{"compound": "Y24NaAl7O48", "space_group": "Cm, no. 8", "method": "ML-r2SCAN meta-GGA", "E_coh [eV per atom]": 6.92}
{"compound": "BeW2CN2", "space_group": "Pmm2, no. 25", "method": "ML-r2SCAN meta-GGA", "E_coh [eV per atom]": 6.73}
{"compound": "NiCu6Sn", "space_group": "F222, no. 22", "method": "ML-r2SCAN meta-GGA", "E_coh [eV per atom]": 3.88}
{"compound": "Y3NiSi3", "space_group": "Immm, no. 71", "method": "ML-r2SCAN meta-GGA", "E_coh [eV per atom]": 5.27}
{"compound": "K2Sr3MgTi3O11", "space_group": "P-1", "method": "ML-r2SCAN meta-GGA", "E_coh [eV per atom]": 5.81}
{"compound": "Al3In2", "space_group": "P2/m, no. 10", "method": "ML-r2SCAN meta-GGA", "E_coh [eV per atom]": 2.96}
{"compound": "Fe5N", "space_group": "P4/mmm", "method": "ML-r²SCAN+rVV10", "E_coh [eV per atom]": 4.92}
{"compound": "Sc3Cu6Ge2O7F8", "space_group": "P-1, no. 2", "method": "ML-r2SCAN meta-GGA", "E_coh [eV per atom]": 5.04}